A fitted model's guesses for real and hypothetical materials:

Calculations on Sc6Ge2Te3Se [Pnma] with ML-DFT-r2SCAN yield a shear modulus of 46.5 GPa.
With ML-r2SCAN+rVV10, averaged at 300 K, we obtain for Ba₄ZnSeS₉ [Cc] a mean hole mass of 3.07 mₑ.
With ML-r2SCAN+rVV10, we obtain for amorphous 75.8ZnO-15.5In₂O₃-8.7Ga₂O₃ (mol%) (remark: a learned potential made the glass) a Young's modulus of 98 GPa.
With an ML model of the study of a defect (r2SCAN, against HSE06's band edges), we obtain for Pd on Al's site in Na3Sr3AlP4 [P63mc] (remark: further charges may be stable) a defect's formation energy in mid-gap, under the growth that favours it of 1.64 eV.